Machine-learning estimates, not calculations

- Ag(001) on Ti-ended Ti2SnC(0001) (211 MAX structure): ML-estimated r2SCAN+rVV10 (remark: this method has passed no lab check, and failed one on pairs that react) work of separation 3.38 J/m²
- Pm-3m YPt3(100) on Fddd Sc2Te3(001): ML-estimated r2SCAN+rVV10 (remark: this method failed a lab check: work of separation) work of separation 1.86 J/m²
- Fm-3m PtIn2(111) on Fm-3m Rh(111): ML-estimated r2SCAN+rVV10 work of separation 2.96 J/m²
- Cmcm ZrSi2(001) on P42/nmc HfO2(100): ML-estimated r2SCAN+rVV10 (remark: this method failed a lab check: work of separation) work of separation 1.31 J/m²
- Fm-3m CsH(110) on F-43m ScPdSb(110): ML-estimated r2SCAN+rVV10 work of separation 1.28 J/m²
- Ni(001)/rutile-type IrO₂(110) interface: ML-estimated r2SCAN+rVV10 (remark: this method has passed no lab check, and failed one on pairs that react) work of separation 3.15 J/m²
- Fd-3m YIr2(110) on Fm-3m Rh(110): ML-estimated r2SCAN+rVV10 work of separation 5.25 J/m²
- fcc Th(111) with a fcc Co(100) overlayer: ML-estimated r2SCAN+rVV10 work of separation 4.07 J/m²